Estimates for ideal, clean interfaces

Crystal & Functional & Remark & Work of separation [J/m²] \\
\hline
cubic V₃Sb(110) on a cubic CsPbCl₃(110) substrate & ML-predicted r2SCAN+rVV10 & this method failed a lab check: work of separation & 1.67 \\
hexagonal Cr₂AlC(101̄0) on a fcc Ag(100) substrate & ML-predicted r2SCAN+rVV10 & - & 1.58 \\
Pt₃Sn(111) on TaN(110) (rock salt type) & ML-predicted r2SCAN+rVV10 & this method has passed no lab check, and failed one on pairs that react & 3.58 \\
PbFCl-type CaHBr(001) on an antifluorite Li₂O(111) substrate & ML-predicted r2SCAN+rVV10 & - & 0.21 \\
Li(110) on orthorhombic perovskite-structured CaTiO₃(100) & ML-predicted r2SCAN+rVV10 & this method failed a lab check: a work of adhesion's change between two substrates & 1.37 \\
cubic RuAl(100) on a tetragonal BaO₂(001) substrate & ML-predicted r2SCAN+rVV10 & this method failed a lab check: work of separation & 3.55 \\
tetragonal PbClF(001) on an orthorhombic SrZrO₃(010) substrate & ML-predicted r2SCAN+rVV10 & - & 0.72 \\
β-W(111) on an orthorhombic LaOS(110) substrate & ML-predicted r2SCAN+rVV10 & this method failed a lab check: work of separation & 2.65 \\
hexagonal Hf₃Al₃C₅(0001) on a rhombohedral B₁₃C₂(011̄2) substrate & ML-predicted r2SCAN+rVV10 & - & 3.45 \\
R-3m SrCN2(11-20) on P-62m SrAs(10-10) & ML-predicted r2SCAN+rVV10 & - & 0.79 \\
Pb(001) on fluorite-structured NiSi₂(111) & ML-predicted r2SCAN+rVV10 & this method has passed no lab check, and failed one on pairs that react & 1.27 \\
cubic SrTe(100) on a monoclinic MgWO₄(010) substrate & ML-predicted r2SCAN+rVV10 & - & 0.82 \\
tetragonal FeGa₃(001) on an orthorhombic Ba₃P₄(100) substrate & ML-predicted r2SCAN+rVV10 & - & 1.87 \\
monoclinic ZrTe₃(001) on a cubic TbHg(100) substrate & ML-predicted r2SCAN+rVV10 & - & 2.2 \\
tetragonal Nb₃B₂(111) on a β-Ta₂N(112̄1̄) substrate & ML-predicted r2SCAN+rVV10 & - & 5.14 \\
hexagonal NiSb(101̄1) on a cubic YPt₃(110) substrate & ML-predicted r2SCAN+rVV10 & - & 3.15 \\
cubic FeCo(110) on a γ′-Cu₃Al(021) substrate & ML-predicted r2SCAN+rVV10 & - & 3.42 \\
cubic Ni₃Ge(100) on a cubic SrCl₂(111) substrate & ML-predicted r2SCAN+rVV10 & this method failed a lab check: work of separation & 0.86 \\
hexagonal LaCu₂(0001) on a cubic Ba₂MgWO₆(111) substrate & ML-predicted r2SCAN+rVV10 & this method failed a lab check: work of separation & 1.57 \\
hexagonal Ru(0001) on a cubic Pd₃Sn(100) substrate & ML-predicted r2SCAN+rVV10 & - & 4.05 \\
P213 PtAl(100) on Pm-3m NbRh3(100) & ML-predicted r2SCAN+rVV10 & - & 3.82 \\
hexagonal WB₂(0001) on a cubic AlP(111)B substrate & ML-predicted r2SCAN+rVV10 & this method failed a lab check: work of separation & 3.65 \\
Im-3m Ir3Ge7(110) on P4/nmm BaZrN2(001) & ML-predicted r2SCAN+rVV10 & this method failed a lab check: work of separation & 1.23 \\
cubic GaN(100) on a tetragonal LaOCl(001) substrate & ML-predicted r2SCAN+rVV10 & - & 0.28 \\
cubic RhSi(100) on a chalcopyrite AgAlTe₂(101) substrate & ML-predicted r2SCAN+rVV10 & this method failed a lab check: work of separation & 1.06 \\
B₂₇-TiB(001) on a fcc Pb(111) substrate & ML-predicted r2SCAN+rVV10 & - & 2.27 \\
orthorhombic PtGe(001) on a rock-salt ThSe(100) substrate & ML-predicted r2SCAN+rVV10 & - & 1.91 \\
tetragonal TmOI(001) on an orthorhombic OsP₂(101) substrate & ML-predicted r2SCAN+rVV10 & - & 0.38 \\
rhombohedral BaNiF₆(101̄0) on a hexagonal CdSe(101̄0) substrate & ML-predicted r2SCAN+rVV10 & - & 0.58 \\
body-centered tetragonal In(101) on a cubic Sr₃SnO(100) substrate & ML-predicted r2SCAN+rVV10 & - & 1.24 \\
cubic TiN(100) on a rhombohedral AgInO₂(011̄2) substrate & ML-predicted r2SCAN+rVV10 & this method failed a lab check: work of separation & 1.47 \\
Cmcm NiB(110) on Pm-3m BaMoO3(100) & ML-predicted r2SCAN+rVV10 & - & 2.43 \\